Calculated results with some random noise added

A N-on-O substitution paired with a F-on-O substitution in anatase TiO2 was studied in approximate HSE06, where its binding energy (positive if they attract) (between neutral defects) equals 2.33 eV. Within approximate HSE06, an Y-on-Zr substitution paired with a Si-on-Zr substitution in m-ZrO2 (remark: some electrons of Si_Zr–Y_Zr(-3) may be the host's own; some electrons of Si_Zr(-2) may be the host's own) is found to have a binding energy (positive if they attract) (Fermi level at the conduction band's bottom) of 0.06 eV. Within approximate r2SCAN, interstitial P diffusion in zinc-blende BN (+1 charge state) (remark: At the highest saddle the closed shell isn't the lowest electronic state) is found to have a migration barrier (in all three dimensions) of 4.21 eV. Interstitial Ge diffusion in MgO (+2 charge state) was studied in approximate r2SCAN, where its migration barrier (in all three dimensions) equals 1.83 eV. Within approximate HSE06, Be on Al's site next to C on N's site in wurtzite AlN [P63mc] (remark: Be_Al–C_N(+6) can rearrange into a lower defect; Be_Al–C_N(+6) may not be converged; C_N(+5) may not be converged) is found to have a binding energy (positive if they attract) (Be_Al(0) + C_N(+5) + h⁺ → Be_Al–C_N(+6)) of 4.2 eV. Within approximate HSE06, a Si antisite on the C site paired with a F-on-C substitution in 4H-SiC is found to have a binding energy (positive if they attract) (Fermi level at the valence band's top) of -0.14 eV. Within approximate HSE06, an In-on-Ga substitution paired with a Ga antisite on the As site in GaAs is found to have a transition level above valence band (-1/-2) of 0.64 eV. Interstitial Fe diffusion in rhombohedral LiTaO3 (+3 charge state, unpaired electrons: 5) was studied in approximate HSE06 (remark: If the spin changes on the way, to 3 unpaired electrons, the barrier in r2SCAN could be as low as 2.51 eV), where its migration barrier (in all three dimensions) equals 2.5 eV. Within approximate HSE06, Mg on Ti's site next to Mg on Ti's site in tetragonal SrTiO3 [I4/mcm] (remark: sensitive to the host's soft mode; the perfect host can distort, which the reference lacks) is found to have a binding energy (positive if they attract) (Mg_Ti(-2) + Mg_Ti(-2) → Mg_Ti–Mg_Ti(-4)) of -0.8 eV. Within approximate HSE06, H in an interstitial position paired with a Hf-on-Al substitution in theta-Al2O3 [C2/m] is found to have a transition level above valence band (0/-1) of 5.91 eV. A Sr-on-Hf substitution paired with a Mg-on-Hf substitution in monoclinic HfO2 [P21/c] was studied in approximate HSE06 (remark: the host may rearrange around Mg_Hf–Sr_Hf(0); the host may rearrange around Mg_Hf–Sr_Hf(-2)), where its transition level above valence band (0/-2) equals 1.13 eV. Ni in an interstitial position paired with a substitutional S dopant in Si was studied in approximate HSE06, where its transition level above valence band (+2/+1) equals 0.19 eV.